Machine-learning estimates, not calculations

According to surrogate r2SCAN+rVV10, P-4m2 AlInP2(100) [zincblende (110)] on Pm-3m CsCl(110) has a W_sep of 0.4 J m⁻². According to surrogate r2SCAN+rVV10, Pm-3n Mo3Ge(100) on P4/mbm KAlF4(001) (remark: this method failed a lab check: work of separation) has a W_sep of 0.5 J m⁻². At the surrogate r2SCAN+rVV10 level, W₂C(101)/HfGeO₄(112) (remark: this method failed a lab check: work of separation) shows a W_sep of 3.1 J m⁻². At the surrogate r2SCAN+rVV10 level, Tb₂O₂Te(103)/AlInP₂(100) [zincblende (110)] shows a W_sep of 1 J m⁻².